These calculated values have been blurred a little, so none is exact

| Formula | Symmetry | Case | Theory | Remark | Result |
|---|---|---|---|---|---|
| wurtzite AlN | - | Li_Al substitutional defect directly beside Ga occupying one Al site | approximate HSE06 | - | ε(-1/-2) referenced to the valence band edge 1.58 eV |
| Al | Fm-3m | In on the Al site paired with a Al vacancy, fcc | approximate r2SCAN | - | diffusion barrier (in all three dimensions) 1.12 eV |
| θ-Al2O3 | - | one Mg atom in place of a host Al atom as a nearest neighbour of Si at a site normally held by Al | approximate HSE06 | - | position of the 0/-2 level above the VBM 6.15 eV |
| β-Ga2O3 | - | Ga_i interstitial beside substitutional S on the O sublattice | approximate HSE06 | at or just beyond a band edge in HSE06 | energy of the +1/-1 transition above the valence band top 4.55 eV |
| α-quartz SiO2 | P3221 | vacancy of O next to interstitial H | approximate HSE06 | v_O–H_i(+3) is lower with its parts further apart; v_O–H_i(+3) may not be converged | binding energy evaluated at the valence band's top -1.83 eV |
| AlAs | F-43m | magnesium migration by the vacancy mechanism, zinc-blende, on Al's site, paired with a vacancy of Al, charge -4 | approximate HSE06 | The guest and the vacancy have formal charges of one sign, so they may repel, and be kept together only by the definition; In r2SCAN a form with the empty site further from the guest, or the host further rearranged, lies up to 0.3 eV below the lowest compact form; The r2SCAN search in 216 sites also met a path whose top is at only about 1.5 eV | migration energy (in all three dimensions) 1.71 eV |
| A-La2O3 | - | Si_La-V_O pair | approximate HSE06 | - | ε(+1/-1) − E_V 4.91 eV |
| monoclinic HfO2 | P21/c | copper atom at an interstitial site beside sulfur at an oxygen site | approximate HSE06 | a level of S_O–Cu_i may be missing | binding energy (positive if they attract) (between neutral defects) 1.1 eV |
| HfZrO4 | Pc | complex of substitutional La on the Hf sublattice and a Sr_Hf substitution, an ordered alloy | approximate HSE06 | the host may rearrange around La_Hf–Sr_Hf(-1) | -1/-3 thermodynamic level (from VBM) 1.04 eV |
| zircon, ZrSiO4 | - | 1NN complex of substitutional N on the O site with N occupying one O site | approximate HSE06 | - | +1/0 level relative to the VBM 2.43 eV |
| wurtzite GaN | P63mc | As on N's site next to Li on Ga's site | approximate HSE06 | As_N–Li_Ga can rearrange into a lower defect | E_C − ε(-1/-2) 0.9 eV |
| SiGe, ordered as zinc blende (the real alloy is random) | - | P_Ge-O_i pair | approximate HSE06 | - | binding energy (attraction positive) for P_Ge(+1) + O_i(0) → P_Ge–O_i(+1) 0.48 eV |
| BeO | P63mc | W migration by the interstitial mechanism, wurtzite, charge +2, unpaired electrons: 2 | approximate r2SCAN | - | long-range migration barrier (within the (0 0 1) plane) 1.86 eV |
| BN | F-43m | nearest-neighbour configuration of S occupying one N site and the Mg_B substitutional defect | approximate HSE06 | - | association energy for Mg_B(0) + S_N(+1) → Mg_B–S_N(+1) -0.32 eV |
| diamond | - | substitutional boron on the carbon sublattice next to a carbon atom at an interstitial site | approximate HSE06 | - | +1/0 thermodynamic level (from VBM) 1 eV |
| SnO2 | P42/mnm | Sb_int with charge +5, rutile | approximate r2SCAN | In r2SCAN a form with the displaced host atom further from the guest, or the host further rearranged, lies up to 0.4 eV below the lowest compact form | migration barrier (along [0 0 1]) 2.03 eV |